# Approximate values from a learned model for possibly hypothetical materials

With ML-r2SCAN, we obtain for melt-quenched amorphous Ni60N17B12Al11 (remark: a learned potential made the glass) a density of 6.93 g/cm³.
Calculations on melt-quenched amorphous HfO2-PbO (molar ratio 72:28) with ML-r2SCAN (remark: a learned potential made the glass) yield a static dielectric constant of 20.7.
With ML-r2SCAN, we obtain for melt-quenched amorphous Si0.61Ta0.39O1.76N0.29 (remark: a learned potential made the glass) a formation energy of -2.60 eV/atom.
Calculations on the Sr2CaTeO6 (101) surface (space group I4/m) with ML-r2SCAN yield an ionization energy of 3.82 eV.